These calculated values have been blurred a little, so none is exact

Crystal  Symmetry  Case  Functional  Remark  Transition level above valence band (+6/+4) [eV]
monoclinic HfO2  P21/c  C(O)-V(O) pair  approximate DFT-HSE06  C_O–v_O(+6) may not be converged  1.71